LaAlO3/KTaO3 heterojunction, strained to NaTaO3 (001)
functional: an ML model of a dielectric-dependent hybrid + spin-orbit coupling
remark: this method failed a lab check
electron barrier from the first layer into the second: -1.8 eV